Estimates for ideal, clean interfaces

[ML-predicted r²SCAN+rVV10] trigonal CaZn2As2 (0001)/tetragonal RbN3 (100): work of separation W_sep = 0.5 J/m²
[ML-predicted r²SCAN+rVV10] fluorite-type PrH2 (111)/tetragonal Ta2Si (211): work of separation W_sep = 2.27 J/m²
[ML-predicted r²SCAN+rVV10] tetragonal TiAlN2 (001) [rock salt (100)]/rhombohedral Pt3Te4 (0001): work of separation W_sep = 1.38 J/m²
[ML-predicted r²SCAN+rVV10] Fm-3m Ag(111) on R-3m Ti5Al2C3(0001): work of separation W_sep = 3.24 J/m²
[ML-predicted r²SCAN+rVV10] tetragonal Mo5Si3 (100)/thortveitite-type In2Si2O7 (010) (remark: this method failed a lab check: work of separation): work of separation W_sep = 2.78 J/m²
[ML-predicted r²SCAN+rVV10] Sr(111) on Mo2C(110) (ζ-Fe2N structure) (remark: this method has passed no lab check, and failed one on pairs that react): work of separation W_sep = 2.26 J/m²
[ML-predicted r²SCAN+rVV10] orthorhombic AgCuS (010)/β-ThCl4 (100): work of separation W_sep = 0.45 J/m²
[ML-predicted r²SCAN+rVV10] Pa-3 PdSb2(110) on Pm-3n V3Si(110): work of separation W_sep = 3.9 J/m²
[ML-predicted r²SCAN+rVV10] Fm-3m Au(110) on R-3m KPrTe2(0001) (remark: this method failed a lab check: work of separation): work of separation W_sep = 0.53 J/m²
[ML-predicted r²SCAN+rVV10] hexagonal Pt2Ge (10-10)/hexagonal NiAs (10-10): work of separation W_sep = 2.07 J/m²
[ML-predicted r²SCAN+rVV10] L12 ScRh3 (110)/orthorhombic BaTiO3 (100) (remark: this method failed a lab check: work of separation): work of separation W_sep = 2.26 J/m²
[ML-predicted r²SCAN+rVV10] cubic YPt3 (100)/monoclinic Sr2Ru3O10 (10-1): work of separation W_sep = 3.59 J/m²
[ML-predicted r²SCAN+rVV10] C2/m Pt3Si(110) on I4/mcm Mo5Ge3(110): work of separation W_sep = 3.92 J/m²
[ML-predicted r²SCAN+rVV10] La (001)/KCl (110) (remark: this method failed a lab check: a work of adhesion's change between two substrates): work of separation W_sep = 0.59 J/m²
[ML-predicted r²SCAN+rVV10] P6/mmm NbAu2(11-20) on Fm-3m BaTe(100) (remark: this method failed a lab check: work of separation): work of separation W_sep = 1.15 J/m²
[ML-predicted r²SCAN+rVV10] hexagonal Nb5N6 (0001)/hexagonal Mg (0001): work of separation W_sep = 1.44 J/m²
[ML-predicted r²SCAN+rVV10] α-Ga (111)/zinc-blende ZnTe (110) (remark: this method failed a lab check: work of separation): work of separation W_sep = 0.73 J/m²
[ML-predicted r²SCAN+rVV10] orthorhombic Nb5B6 (010)/cubic YSe (100): work of separation W_sep = 2.03 J/m²
[ML-predicted r²SCAN+rVV10] Pm-3m TiIr3(100) on F-43m SiGe(110) (remark: this method failed a lab check: work of separation): work of separation W_sep = 4.42 J/m²
[ML-predicted r²SCAN+rVV10] monoclinic Ni3Sn4 (001)/cubic NbC (100): work of separation W_sep = 1.77 J/m²
[ML-predicted r²SCAN+rVV10] Im-3m Na(110) on P63/mmc Hf(10-11): work of separation W_sep = 1.19 J/m²
[ML-predicted r²SCAN+rVV10] wurtz-stannite Cu2MgSiS4 (010)/monoclinic TaON (111): work of separation W_sep = 0.86 J/m²
[ML-predicted r²SCAN+rVV10] Ir(001) on SrO-ended SrTiO3(001) (cubic perovskite structure) (remark: this method failed a lab check: a work of adhesion's change between two substrates): work of separation W_sep = 1.23 J/m²
[ML-predicted r²SCAN+rVV10] tetragonal Sn (100)/cubic YB6 (110): work of separation W_sep = 1.39 J/m²
[ML-predicted r²SCAN+rVV10] cubic ZrIr3 (100)/cubic CdSe (100) (remark: this method failed a lab check: work of separation): work of separation W_sep = 2.6 J/m²
[ML-predicted r²SCAN+rVV10] fcc Pd (110)/hexagonal Sr (10-10): work of separation W_sep = 3.39 J/m²
[ML-predicted r²SCAN+rVV10] fcc Pd (100)/L21 Co2FeAl (110): work of separation W_sep = 4.47 J/m²
[ML-predicted r²SCAN+rVV10] cubic CoAl (100)/hexagonal ScTe (10-11): work of separation W_sep = 4.1 J/m²
[ML-predicted r²SCAN+rVV10] tetragonal Nb4N5 (100)/tetragonal Mo2B (101): work of separation W_sep = 3.22 J/m²
[ML-predicted r²SCAN+rVV10] cubic Nb3Sn (100)/hexagonal AlB2 (0001): work of separation W_sep = 3.8 J/m²
[ML-predicted r²SCAN+rVV10] fcc Cu (110)/tetragonal CuAlSe2 (101) (remark: this method failed a lab check: work of separation): work of separation W_sep = 1.54 J/m²
[ML-predicted r²SCAN+rVV10] R-3m NiBr2(0001) on Fm-3m SnTe(100): work of separation W_sep = 0.28 J/m²